Q: What does ML-r2SCAN give for Al14CoSi3PtRh3 in I4/mmm, #139?
A: The predicted E_gap is 0.0 eV.

Q: What does ML-r2SCAN give for the (120) facet of ZnNiSe2 in Pmm2, #25?
A: The specific surface energy is 0.4 J/m².

Task: estimate the ML-r2SCAN result for Ga2HS in P4/nmm, #129.
Answer: bulk modulus K 22 GPa

Q: What does ML-HSE06 give for the (110) surface of Ga2SnTe in I-42d (from the bulk band edges)?
A: The ionisation energy is 4.7 eV.

Q: What does ML-HSE06 give for the point defect Ni_{Au} in YAuS2 in Pnma, #62 (remark: further charges may be stable)?
A: The acceptor level (0/-1) above Ev is 1.8 eV.

Task: estimate the ML-r²SCAN+rVV10 result for amorphous Si29Sb5Te46S20 (remark: a learned potential made the glass).
Answer: ΔEf -0.2 eV per atom

Q: What does ML-r2SCAN give for ErCr6Ge6 in C2/m, #12?
A: The formation energy per atom is -0.2 eV per atom.

Task: estimate the ML-r²SCAN with HSE06 band edges result for the point defect Zr_{Sc} in strontium scandate in Cmcm, #63 (in the growth that favours it most) (remark: further charges may be stable).
Answer: formation energy (EF = Eg/2) -1.7 eV

Q: What does ML-r2SCAN give for double perovskite La2MnTiO6?
A: The predicted E_gap is 1.6 eV.

Q: What does ML-r2SCAN give for MgTi4Cu4Si5O21 in P2_1, #4?
A: The high-frequency dielectric constant ε∞ is 4.3.

Q: What does ML-RPBE give for the (111) facet of HfRhPt2 in P4/mmm, #123?
A: The N adsorption energy (RPBE) is 0.0 eV.

Task: estimate the ML-r²SCAN+rVV10 result for PtSb4Ge4Te11 in P1.
Answer: predicted E_gap 0.0 eV